Compound  Symmetry  Case  Method  Result
Pd6Au5Zn  Cmmm  -  ML-r2SCAN  ΔEf -0.20 eV per atom
W host with Re solute at T = 850 K  -  -  ML-r2SCAN  Gibbs energy of GB segregation -0.53 eV
monolayer PtS2 on Ir(111)  -  -  ML-r²SCAN+rVV10  work of separation without relaxation 1.78 J m⁻²
SrLiN  Pnma  neutral N vacancy, N-rich  ML-r2SCAN  E_form 2.64 eV